ML-r²SCAN+rVV10 predicts that BeHg$_{2}$CaTe$_{4}$ in I$\bar{4}$, #82 has a B$_{0}$ of 40.5 GPa.
ML-DFT-r2SCAN gives Ni$_{4}$ZnCa$_{3}$Ba$_{3}$O$_{15}$ in P1, #1 a B$_{0}$ of 99 GPa.